Estimates from a network trained on simulations for possibly hypothetical materials (not first-principles results).

WIr on CdSe(0001) was studied in ML-r²SCAN with HSE06 band edges (remark: this method failed a lab check), where its n-SBH equals -0.36 eV.
ZrH on diamond(111) was studied in ML-r²SCAN with HSE06 band edges (remark: this method failed a lab check), where its n-SBH equals 4.24 eV.
the YGa–BAs(001) interface was studied in ML-r²SCAN with HSE06 band edges (remark: this method failed a lab check), where its n-SBH equals 1.09 eV.
the Ag3Sb–GaN(000-1) interface was studied in ML-r²SCAN with HSE06 band edges (remark: this method failed a lab check), where its n-SBH equals 2.21 eV.